Estimated by a model fitted to DFT

At the ML-predicted hybrid DFT (HSE06) level, N at an interstitial site paired with Li at an interstitial site in monoclinic HfO2 shows a binding energy (positive if they attract) (Li_i(+1) + N_i(-1) → Li_i–N_i(0)) of 0.64 eV.
At the ML-predicted hybrid DFT (HSE06) level, O at an interstitial site paired with Ge substituting for Al in wurtzite AlN shows a binding energy (positive if they attract) (between neutral defects) of 2.18 eV.
At the surrogate hybrid DFT (HSE06) level, W substituting for Ca paired with P substituting for F in cubic CaF2 shows a binding energy (positive if they attract) (P_F(+2) + W_Ca(+2) → P_F–W_Ca(+4)) of -0.13 eV.
According to estimated hybrid DFT (HSE06), Ag on Al's site next to Mo on Al's site in alpha-Al2O3 (space group R-3c) has a binding energy (positive if they attract) (between neutral defects) of 5.61 eV.
At the surrogate hybrid DFT (HSE06) level, a Zr-on-O antisite defect paired with La substituting for Zr in baddeleyite (ZrO2) shows a binding energy (positive if they attract) (La_Zr(-1) + Zr_O(+6) → La_Zr–Zr_O(+5)) of 1.84 eV.
At the surrogate hybrid DFT (HSE06) level, Mn at an interstitial site paired with Mn at an interstitial site in Si-I shows a binding energy (positive if they attract) (between neutral defects) of 1.13 eV.
At the estimated hybrid DFT (HSE06) level, P on O's site next to Sc on Ga's site in β-Ga2O3 (space group C2/m) shows a binding energy (positive if they attract) (Fermi level at mid-gap) of -0.21 eV.
According to ML-predicted hybrid DFT (HSE06), Co at an interstitial site paired with K substituting for Ga in zinc-blende GaAs (space group F-43m) has a binding energy (positive if they attract) (K_Ga(-2) + Co_i(+1) → K_Ga–Co_i(-1)) of 0.85 eV.
According to ML-estimated hybrid DFT (HSE06), Y substituting for Ga paired with Sb substituting for Zn in InGaZnO4 (space group P2/m) (compositionally ordered alloy) has a binding energy (positive if they attract) (between neutral defects) of 0.14 eV.
According to ML-estimated hybrid DFT (HSE06), As on Ga's site next to a vacancy of N in wurtzite GaN (space group P63mc) has a binding energy (positive if they attract) (As_Ga(0) + v_N(0) → As_Ga–v_N(0)) of 1.93 eV.
According to ML-estimated hybrid DFT (HSE06), K at an interstitial site paired with Al substituting for Si in HfSiO4 (space group I4_1/amd) has a binding energy (positive if they attract) (Al_Si(-1) + K_i(+1) → Al_Si–K_i(0)) of 0.6 eV.
At the ML-hybrid DFT (HSE06) level, Ni at an interstitial site paired with Ti substituting for Mo in molybdenite (MoS2) (space group P6_3/mmc) shows a binding energy (positive if they attract) (Ti_Mo(-1) + Ni_i(+1) → Ti_Mo–Ni_i(0)) of 0.88 eV.
According to ML-hybrid DFT (HSE06), Li substituting for In paired with Ge substituting for In in bixbyite In2O3 (space group Ia-3) has a binding energy (positive if they attract) (Ge_In(+1) + Li_In(0) → Ge_In–Li_In(+1)) of 0.49 eV.
According to estimated hybrid DFT (HSE06), Be on Si's site next to vanadium (V, which isn't a vacancy) on C's site in 3C-SiC (space group F-43m) has a binding energy (positive if they attract) (Be_Si(-2) + vanadium_C(+1) → Be_Si–vanadium_C(-1)) of 2.47 eV.
At the surrogate hybrid DFT (HSE06) level, a vacancy of Ge next to a vacancy of Ge in rutile GeO2 (space group P42/mnm) shows a binding energy (positive if they attract) (Fermi level at the valence band's top) of 1.62 eV.
At the ML-estimated hybrid DFT (HSE06) level, substitutional Si paired with substitutional Mg in diamond-cubic Ge shows a binding energy (positive if they attract) (Mg_Ge(-2) + Si_Ge(0) → Mg_Ge–Si_Ge(-2)) of -0.03 eV.
According to surrogate hybrid DFT (HSE06), Na substituting for Si paired with Hf substituting for Si in quartz (SiO2) (space group P3_221) has a binding energy (positive if they attract) (between neutral defects) of 1.21 eV.